These calculated values have been blurred a little, so none is exact.

For a Si vacancy neighboring a substitutional O impurity at the N site (V(Si)–O(N)) in beta-Si3N4 (P63/m) (remark: the host may rearrange around O_N–v_Si(-1); O_N–v_Si can rearrange into a lower defect), we find the approximate r2SCAN meta-GGA transition level above valence band (-1/-3) to be about 1.96 eV.
Density functional theory with approximate PBE0 puts the transition level above valence band (+2/0) for an O vacancy neighboring a substitutional S impurity at the O site (V(O)–S(O)) in β-Ga2O3 (C2/m) at 3.61 eV.
The table lists the approximate PBE0 transition level above valence band (+2/+1) for an O vacancy neighboring a substitutional Al impurity at the Hf site (V(O)–Al(Hf)) in ferroelectric orthorhombic HfO2 as 1.48 eV.
If you need the transition level above valence band (+1/0) for Zn on Sn's site next to interstitial H in rutile SnO2 (P42/mnm) (remark: the host may rearrange around Zn_Sn–H_i(+1)), approximate HSE06 hybrid DFT gives 0.93 eV.
Estimated transition level above valence band (0/-1) for a substitutional Ti impurity at the Al site neighboring a substitutional O impurity at the N site (Ti(Al)–O(N)) in wurtzite AlN (approximate HSE06 hybrid DFT): about 5.82 eV.
We consider an interstitial O atom neighboring a Si vacancy (O(i)–V(Si)) in β-Si3N4 (remark: v_Si–O_i(-4) may not be converged; the host may rearrange around v_Si–O_i(-5); v_Si–O_i(-5) may not be converged; v_Si–O_i can rearrange into a lower defect), for which the approximate PBE0 transition level above valence band (-4/-5) is about 4.1 eV.
Evaluating the transition level above valence band (+1/0) for a fluorine divacancy (V(F)–V(F)) in fluorite CaF2 with approximate HSE06 hybrid DFT gives about 8.1 eV.
If approximate r2SCAN meta-GGA is used for an interstitial H atom neighboring a substitutional Ge impurity at the Si site (H(i)–Ge(Si)) in alpha-quartz SiO2, the resulting transition level above valence band (+1/-1) is about 3.75 eV.
Next is an interstitial F atom neighboring a substitutional Ba impurity at the Hf site (F(i)–Ba(Hf)) in baddeleyite-type HfO2 (remark: Ba_Hf–F_i can rearrange into a lower defect), where approximate r2SCAN meta-GGA puts the transition level above valence band (0/-1) at 0.1 eV.
For a system consisting of C on N's site next to C on N's site in BN (F-43m), the approximate HSE06 hybrid DFT transition level above valence band (+1/0) is about 0.0 eV.
For a substitutional N impurity at the O site neighboring a substitutional C impurity at the O site (N(O)–C(O)) in HfO2 (Pca21), the transition level above valence band (0/-1) at the approximate r2SCAN meta-GGA level of theory is about 2.73 eV.
If you need the transition level above valence band (-2/-3) for a B vacancy neighboring a substitutional Mg impurity at the B site (V(B)–Mg(B)) in hexagonal BN (remark: Mg_B–v_B(-2) may not be converged; Mg_B–v_B(-3) may not be converged; Mg_B–v_B can rearrange into a lower defect), approximate r2SCAN meta-GGA gives 4.1 eV.
The short answer is that the approximate PBE0 transition level above valence band (-1/-2) for Mg on Al's site next to a vacancy of Al in α-Al2O3 (R-3c) (remark: Mg_Al–v_Al can rearrange into a lower defect) is about 2.1 eV.
We report the approximate PBE0 transition level above valence band (0/-1) for a substitutional Al impurity at the Hf site (Al(Hf)) in o-HfO2 (Pca21) as about 1.24 eV.
For a Si vacancy neighboring a substitutional As impurity at the Si site (V(Si)–As(Si)) in 4H-SiC (P63mc) (remark: As_Si–v_Si(+1) can rearrange into a lower defect; As_Si–v_Si(0) can rearrange into a lower defect; As_Si–v_Si can rearrange into a lower defect), we find the approximate r2SCAN meta-GGA transition level above valence band (+1/0) to be about 0.56 eV.
This section concerns a substitutional Si impurity at the Hf site neighboring a substitutional Sc impurity at the Hf site (Si(Hf)–Sc(Hf)) in polar orthorhombic HfO2 (Pca21), whose transition level above valence band (-1/-2) in approximate HSE06 hybrid DFT is 4.76 eV.
In the approximate r2SCAN meta-GGA description of a substitutional Si impurity at the Ga site neighboring a substitutional C impurity at the Ga site (Si(Ga)–C(Ga)) in wurtzite GaN (remark: at or just beyond a band edge in HSE06), the transition level above valence band (+1/0) is about 2.5 eV.
Using approximate PBE0, we find that the transition level above valence band (-1/-2) for Sc on Hf's site next to Si on Hf's site in HfZrO4 (Pc, an ordered alloy) (remark: some electrons of Sc_Hf–Si_Hf(-2) may be the host's own) is 5.09 eV.
